Machine-learning estimates, not calculations

crystal & case & theory & result \\
\hline
cubic BN & substitutional Al on the B sublattice paired with an extra, interstitial Mn atom & ML-estimated HSE06 & binding energy (positive if they attract) (Al_B(0) + Mn_i(0) → Al_B–Mn_i(0)) 0.48 eV \\
zinc-blende GaAs & single F atom replacing As and substitutional Mg on the Ga site on neighbouring sites & estimated HSE06 & binding energy (positive if they attract) (F_As(+2) + Mg_Ga(-1) → F_As–Mg_Ga(+1)) 1.55 eV \\
4H-silicon carbide & pair made of vanadium incorporated on the Si sublattice and Hf incorporated on the C sublattice & ML-estimated HSE06 hybrid DFT & binding energy E_b for neutral pair from neutral constituents (positive = bound) 1.07 eV \\
beta-Si3N4 & Nb_Si substitution paired with a N vacancy & estimated HSE06 & binding energy (positive if they attract) (Nb_Si(-1) + v_N(-2) → Nb_Si–v_N(-3)) 2.61 eV \\